compound & method & remark & result \\
\hline
non-crystalline Si0.71Mg0.21Ti0.08O1.07N0.48 & ML-DFT-r2SCAN & a learned potential made the glass & estimated E_gap (incl. tail states) 2.23 eV \\
amorphous Ge21Te56Se23 & ML-r²SCAN+D3 & a learned potential made the glass & estimated band gap excluding tail states 1.10 eV \\
non-crystalline SiO2–SrO–TiO2 (64 mol% SiO2, 34 mol% SrO, 2 mol% TiO2) & ML-DFT-r2SCAN & a learned potential made the glass & estimated E_gap (incl. tail states) 3.82 eV \\
amorphous Sb14Se72Te14 & ML-DFT-HSE06 & a learned potential made the glass & estimated band gap excluding tail states 1.48 eV \\
amorphous Si84V16 oxide & ML-DFT-HSE06 & a learned potential made the glass & estimated E_gap (incl. tail states) 5.11 eV \\
non-crystalline Ge12As21S67 (at.%) & ML-r²SCAN+D3 & a learned potential made the glass & estimated band gap excluding tail states 2.33 eV \\
non-crystalline Sn39Si20Te16Se25 (at.%) & ML-DFT-HSE06 & a learned potential made the glass & estimated band gap excluding tail states 1.51 eV \\
non-crystalline Al0.63Si0.37O1.27N0.28 & ML-DFT-r2SCAN & a learned potential made the glass & estimated E_gap (incl. tail states) 3.57 eV \\
amorphous Sb50Sc50 oxynitride with 9% N & ML-DFT-HSE06 & a learned potential made the glass & estimated E_gap (incl. tail states) 3.49 eV \\
non-crystalline SiO2-TiO2 (molar ratio 70:30) & ML-DFT-HSE06 & a learned potential made the glass & estimated E_gap (incl. tail states) 4.84 eV \\
amorphous Sb26As7Se67 & ML-DFT-HSE06 & a learned potential made the glass & estimated band gap excluding tail states 1.56 eV \\
non-crystalline Si0.52Sr0.36Y0.12O0.86N0.48 & ML-DFT-HSE06 & a learned potential made the glass & estimated E_gap (incl. tail states) 3.92 eV \\
non-crystalline Ta0.51La0.26Sr0.23O1.76N0.09 & ML-DFT-HSE06 & a learned potential made the glass & estimated E_gap (incl. tail states) 4.61 eV \\
non-crystalline SiO2–TiO2–Ta2O5 (61.6 mol% SiO2, 30.3 mol% TiO2, 8.1 mol% Ta2O5) & ML-DFT-r2SCAN & a learned potential made the glass & estimated E_gap (incl. tail states) 3.44 eV \\
non-crystalline Si0.65Y0.27Al0.08O1.26N0.38 & ML-DFT-HSE06 & a learned potential made the glass & estimated E_gap (incl. tail states) 4.71 eV \\
non-crystalline Ge27As12S61 (at.%) & ML-DFT-HSE06 & a learned potential made the glass & estimated band gap excluding tail states 2.81 eV \\
non-crystalline Ga15Sb10Te32Se43 (at.%) & ML-r²SCAN+D3 & a learned potential made the glass & estimated band gap excluding tail states 1.08 eV \\
non-crystalline Si0.61Ti0.21Y0.18O1.32N0.39 & ML-DFT-HSE06 & a learned potential made the glass & estimated E_gap (incl. tail states) 3.45 eV \\
amorphous Si92Mg8 oxynitride with 27% N & ML-DFT-HSE06 & a learned potential made the glass & estimated E_gap (incl. tail states) 4.71 eV \\
amorphous Ag45Si44Y11 oxide & ML-DFT-HSE06 & a learned potential made the glass & estimated E_gap (incl. tail states) 4.04 eV \\
amorphous Si80Y14Ti6 oxynitride with 13% N & ML-DFT-r2SCAN & a learned potential made the glass & estimated E_gap (incl. tail states) 2.81 eV \\
non-crystalline Si0.77Mg0.23O0.9N0.58 & ML-DFT-HSE06 & a learned potential made the glass & estimated E_gap (incl. tail states) 4.35 eV \\
non-crystalline Al2O3–Ta2O5 (93 mol% Al2O3, 7 mol% Ta2O5) & ML-DFT-r2SCAN & a learned potential made the glass & estimated E_gap (incl. tail states) 4.07 eV \\
non-crystalline Ta0.82Sc0.18O1.8N0.34 & ML-DFT-r2SCAN & a learned potential made the glass & estimated E_gap (incl. tail states) 2.94 eV \\